# Estimates from a network trained on simulations for real and hypothetical materials (not calculations)

[ML-r2SCAN+rVV10 with HSE06 band edges] orthorhombic barium disilicate (100) grown on orthorhombic silver metasilicate (001): hole barrier from BaSi2O5 into Ag2SiO3 = -1.86 eV
[ML-r2SCAN+rVV10 with HSE06 band edges] monoclinic bismuth vanadate (11-1) grown on tetragonal Sr4P2O(110): hole barrier from BiVO4 into Sr4P2O = -2.49 eV
[ML-r2SCAN+rVV10 with HSE06 band edges] cubic ruthenium disulfide (100) grown on cubic titanium nickel tin (110): hole barrier from RuS2 into TiNiSn = -0.96 eV
[ML-r2SCAN+rVV10 with HSE06 band edges] P63/mmc WSe2(0001) on I-42d CuAlTe2(001): hole barrier from WSe2 into CuAlTe2 = 0.81 eV
[ML-r2SCAN+rVV10 with HSE06 band edges] hexagonal molybdenum ditelluride (0001) grown on tetragonal barium peroxide (001): hole barrier from MoTe2 into BaO2 = 0.74 eV
[ML-r2SCAN+rVV10 with HSE06 band edges] cubic rubidium hydride (100) grown on rhombohedral aluminum fluoride (01-12): hole barrier from RbH into AlF3 = 7.04 eV
[ML-r2SCAN+rVV10 with HSE06 band edges] orthorhombic zinc chloride (110) grown on rhombohedral calcium carbonate (0001): hole barrier from ZnCl2 into CaCO3 = -0.54 eV
[ML-r2SCAN+rVV10 with HSE06 band edges] orthorhombic strontium pyroniobate (010) grown on cubic silicon(110): hole barrier from Sr2Nb2O7 into Si = -3.47 eV
[ML-r2SCAN+rVV10 with HSE06 band edges] hexagonal molybdenum diselenide (0001) grown on cubic beryllium sulfide (110): hole barrier from MoSe2 into BeS = 1.81 eV
[ML-r2SCAN+rVV10 with HSE06 band edges] cubic lithium iodide (100) grown on cubic ScPdSb(100): hole barrier from LiI into ScPdSb = -3.41 eV
[ML-r2SCAN+rVV10 with HSE06 band edges] monoclinic bismuth vanadate (010) grown on tetragonal zinc aluminum selenide (100): hole barrier from BiVO4 into ZnAl2Se4 = -1.21 eV
[ML-r2SCAN+rVV10 with HSE06 band edges] Fm-3m BaF2(111) on P4/nmm SnO(001): hole barrier from BaF2 into SnO = -4.89 eV
[ML-r2SCAN+rVV10 with HSE06 band edges] rhombohedral potassium lutetium sulfide (0001) grown on cubic silicon(110): hole barrier from KLuS2 into Si = 0.08 eV
[ML-r2SCAN+rVV10 with HSE06 band edges] hexagonal molybdenum disulfide (0001) grown on cubic niobium iron antimonide (110), fit 2: hole barrier from MoS2 into NbFeSb = -0.19 eV
[ML-r2SCAN+rVV10 with HSE06 band edges] orthorhombic potassium cuprate(III) (010) grown on orthorhombic disilicon dinitride oxide (100): hole barrier from KCuO2 into Si2N2O = 3.36 eV
[ML-r2SCAN+rVV10 with HSE06 band edges] orthorhombic Bi2GeO5(100) grown on rhombohedral cadmium cyanamide (01-12): hole barrier from Bi2GeO5 into CdCN2 = -1.66 eV